Output of a DFT surrogate for real and hypothetical materials.

When titanium(0001) (P63/mmc) deposited on boron arsenide (110) (F-43m) is calculated with ML-r2SCAN+rVV10 (remark: this method failed a lab check), the work of separation is 3.59 J/m².
We ran ML-r2SCAN+rVV10 on P42/mbc PdSe(110) on I-42m Cu2CdSnTe4(001) (remark: this method failed a lab check) and found that its work of separation is 0.59 J/m².
We ran ML-r2SCAN+rVV10 on scandium monosulfide (100) (Fm-3m) deposited on cesium bromide (110) (Pm-3m), fit 2 (remark: this method failed a lab check) and found that its work of separation is 0.30 J/m².
When Ca3BiN(110) (Pm-3m) deposited on hafnium oxide (111) (Fm-3m) is calculated with ML-r2SCAN+rVV10 (remark: this method failed a lab check), the work of separation is 0.57 J/m².
We ran ML-r2SCAN+rVV10 on vanadium nitride (100) (Fm-3m) deposited on lanthanum rhodate (110) (Pnma) (remark: this method failed a lab check) and found that its work of separation is 2.03 J/m².
When tantalum(V) nitride (001) (Cmcm) deposited on 4H silicon carbide (11-20) is calculated with ML-r2SCAN+rVV10 (remark: this method failed a lab check), the work of separation is 2.62 J/m².
We ran ML-r2SCAN+rVV10 on CdZnTe2(100) (P-4m2) [zincblende (110)] deposited on lead selenide (110) (Fm-3m) (remark: this method failed a lab check) and found that its work of separation is 0.66 J/m².
We ran ML-r2SCAN+rVV10 on RbHoSe2(0001) (R-3m) deposited on polonium(100) (Pm-3m) (remark: this method failed a lab check) and found that its work of separation is 0.36 J/m².
When MnIr(110) (P4/mmm) deposited on silica(001) (I-42d) is calculated with ML-r2SCAN+rVV10 (remark: this method failed a lab check), the work of separation is 2.12 J/m².
We ran ML-r2SCAN+rVV10 on potassium cuprate(III) (110) (Cmcm) deposited on magnesium(0001) (P63/mmc), fit 3 (remark: this method failed a lab check) and found that its work of separation is 2.88 J/m².
We ran ML-r2SCAN+rVV10 on Bi2MoO6(120) (Pca21) deposited on zirconia(001) (P42/nmc) (remark: this method failed a lab check) and found that its work of separation is 1.16 J/m².
We ran ML-r2SCAN+rVV10 on copper diselenide (010) (Pnnm) deposited on hafnium disulfide (0001) (P-3m1) (remark: this method failed a lab check) and found that its work of separation is 0.29 J/m².
When Fm-3m ScB12(100) on Fm-3m MgO(100) is calculated with ML-r2SCAN+rVV10 (remark: this method failed a lab check), the work of separation is 1.41 J/m².
When dititanium oxide (0001) (P-3m1) deposited on molybdenum(111) (Im-3m) is calculated with ML-r2SCAN+rVV10 (remark: this method failed a lab check), the work of separation is 4.50 J/m².
When scandium trialuminide (110) (Pm-3m) deposited on Ca5P3O12F(0001) (P63/m) is calculated with ML-r2SCAN+rVV10 (remark: this method failed a lab check), the work of separation is 0.84 J/m².
We ran ML-r2SCAN+rVV10 on tantalum nitride (10-11) (P-62m) deposited on magnesium heptaboride (001) (Imma) (remark: this method failed a lab check) and found that its work of separation is 2.91 J/m².
We ran ML-r2SCAN+rVV10 on AgLaOS(001) (P4/nmm) deposited on rhenium(10-11) (P63/mmc), fit 3 (remark: this method failed a lab check) and found that its work of separation is 2.59 J/m².
We ran ML-r2SCAN+rVV10 on niobium triselenide (001) (P21/m) deposited on AgScSe2(10-10) (P-3m1), fit 2 (remark: this method failed a lab check) and found that its work of separation is 0.39 J/m².
We ran ML-r2SCAN+rVV10 on La2BiO2(103) (I4/mmm) deposited on rhodium silicide (100) (P213) (remark: this method failed a lab check) and found that its work of separation is 1.52 J/m².
When Fd-3m ZrMo2(100) on Pnma Sb2S3(100), fit 2 is calculated with ML-r2SCAN+rVV10 (remark: this method failed a lab check), the work of separation is 3.58 J/m².
When Pm-3m HoTl(110) on P-4m2 AlInAs2(100) [zincblende (110)] is calculated with ML-r2SCAN+rVV10 (remark: this method failed a lab check), the work of separation is 1.58 J/m².
When gallium antimonide (110) (F-43m) deposited on gallium(II) sulfide (0001) (P63/mmc) is calculated with ML-r2SCAN+rVV10 (remark: this method failed a lab check), the work of separation is 0.20 J/m².
We ran ML-r2SCAN+rVV10 on P6/mmm SrAg5(0001) on I-4 Cu2ZnSnS4(100) (remark: this method failed a lab check) and found that its work of separation is 1.46 J/m².
When cadmium sulfide (10-10) (P63mc) deposited on tellurium dioxide (110) (P41212) is calculated with ML-r2SCAN+rVV10 (remark: this method failed a lab check), the work of separation is 0.48 J/m².
When hafnium carbide (100) (Fm-3m) deposited on titanium dioxide (100) (P42/mnm) is calculated with ML-r2SCAN+rVV10 (remark: this method failed a lab check), the work of separation is 0.88 J/m².
When Gd2BiO2(101) (I4/mmm) deposited on barium hexafluorotitanate (11-20) (R-3m) is calculated with ML-r2SCAN+rVV10 (remark: this method failed a lab check), the work of separation is 0.90 J/m².
When tantalum arsenide (001) (I41md) deposited on MgAl2Se4(0001) (R-3m) is calculated with ML-r2SCAN+rVV10 (remark: this method failed a lab check), the work of separation is 1.18 J/m².
When tungsten disulfide (0001) (P63/mmc) deposited on Ba2PCl(0001) (R-3m), fit 2 is calculated with ML-r2SCAN+rVV10 (remark: this method failed a lab check), the work of separation is 0.17 J/m².
We ran ML-r2SCAN+rVV10 on alumina(0001) (R-3c) deposited on calcium chloride (010) (Pnnm) (remark: this method failed a lab check) and found that its work of separation is 0.94 J/m².
We ran ML-r2SCAN+rVV10 on strontium metatantalate (100) (Pnma) deposited on zinc sulfide (110) (F-43m) (remark: this method failed a lab check) and found that its work of separation is 0.98 J/m².
We ran ML-r2SCAN+rVV10 on lanthanum aluminate (01-12) (R-3c) deposited on ZrGeTe4(010) (Cmc21) (remark: this method failed a lab check) and found that its work of separation is 0.69 J/m².
When Fm-3m Au(110) on I4/mmm TiAl3(112) is calculated with ML-r2SCAN+rVV10 (remark: this method failed a lab check), the work of separation is 3.09 J/m².